Surrogate-model predictions

We ran estimated r²SCAN+rVV10 on oP10-CrB4(001) grown on tetragonal MgF2(101) (remark: this method failed a lab check: work of separation) and found that its work of separation (WoS) is 1.02 J m⁻².
We ran estimated r²SCAN+rVV10 on hexagonal Hf5Ge3(10-11) grown on tetragonal ZrAl3(101) and found that its work of separation (WoS) is 2.92 J m⁻².
When monoclinic Ir4Si5(001) grown on tetragonal ZrSiS(001) is calculated with estimated r²SCAN+rVV10, the work of separation (WoS) is 1.09 J m⁻².
When tetragonal BaO2(001) grown on tetragonal ZnGa2S4(100) is calculated with estimated r²SCAN+rVV10, the work of separation (WoS) is 0.31 J m⁻².
When tetragonal TaO2(100) grown on hexagonal Pt2B(10-10) is calculated with estimated r²SCAN+rVV10, the work of separation (WoS) is 1.78 J m⁻².
When Fd-3m ZrW2(111) on P63/mmc Ta3AlC2(0001) is calculated with estimated r²SCAN+rVV10, the work of separation (WoS) is 6.63 J m⁻².
We ran estimated r²SCAN+rVV10 on cubic HfC(100) grown on cubic Fe(100) and found that its work of separation (WoS) is 2.68 J m⁻².
We ran estimated r²SCAN+rVV10 on cubic YH2(111) grown on rhombohedral RbNdS2(10-11) (remark: this method failed a lab check: work of separation) and found that its work of separation (WoS) is 0.49 J m⁻².
When hexagonal WC(10-11) grown on hexagonal Hf(0001) is calculated with estimated r²SCAN+rVV10, the work of separation (WoS) is 4.92 J m⁻².
When Imma BaAg2(011) on Fm-3m SrO(100) is calculated with estimated r²SCAN+rVV10 (remark: this method failed a lab check: work of separation), the work of separation (WoS) is 0.53 J m⁻².
We ran estimated r²SCAN+rVV10 on cubic LaNi2(100) grown on rhombohedral Fe2O3(01-12) (remark: this method failed a lab check: work of separation) and found that its work of separation (WoS) is 2.8 J m⁻².
When Pb(001)/rock salt-type TiN(110) is calculated with estimated r²SCAN+rVV10 (remark: this method has passed no lab check, and failed one on pairs that react), the interfacial cleavage energy is 1.32 J m⁻².
We ran estimated r²SCAN+rVV10 on orthorhombic V3B4(112) grown on orthorhombic PdSi(101) and found that its work of separation (WoS) is 2.96 J m⁻².
When hexagonal Hf2S(0001) grown on cubic ZrB12(111) is calculated with estimated r²SCAN+rVV10, the work of separation (WoS) is 6.32 J m⁻².
When α-Mg3Sb2(0001) grown on cubic AgBr(110) is calculated with estimated r²SCAN+rVV10, the work of separation (WoS) is 1.02 J m⁻².
When orthorhombic RuGa2(010) grown on cubic InP(111)A is calculated with estimated r²SCAN+rVV10, the work of separation (WoS) is 1.98 J m⁻².